Machine-learning estimates for possibly hypothetical materials.

We ran ML-DFT-r2SCAN on hexagonal Ca3Pd2GaSn3 [P-62m] and found that its absorption cross section per unit volume of a small sphere in water from 400 to 700 nm is 16 μm²/μm³.
When trigonal KSc3Zn2F9 [P-31m] is calculated with ML-DFT-r2SCAN, the absorption cross section per unit volume of a small sphere in water from 400 to 700 nm is 8.0 μm²/μm³.
We ran ML-DFT-r2SCAN on hexagonal Ca2Mg3Ag [P63/mmc] and found that its absorption cross section per unit volume of a small sphere in water from 400 to 700 nm is 34 μm²/μm³.
We ran ML-r2SCAN+rVV10 on orthorhombic SnBiAsS [Pmm2] and found that its absorption cross section per unit volume of a small sphere in water from 400 to 700 nm is 9.0 μm²/μm³.
When orthorhombic NbMnB4 [Immm] is calculated with ML-DFT-r2SCAN, the absorption cross section per unit volume of a small sphere in water from 400 to 700 nm is 16 μm²/μm³.
We ran ML-DFT-r2SCAN on Y5Ru3 [P63/mcm] and found that its absorption cross section per unit volume of a small sphere in water from 400 to 700 nm is 13 μm²/μm³.
We ran ML-DFT-r2SCAN on tetragonal NbPd3Co2 [P4/mmm] and found that its absorption cross section per unit volume of a small sphere in water from 400 to 700 nm is 12 μm²/μm³.
We ran ML-DFT-r2SCAN on orthorhombic RhZnGe2 [Pmc21] and found that its absorption cross section per unit volume of a small sphere in water from 400 to 700 nm is 11 μm²/μm³.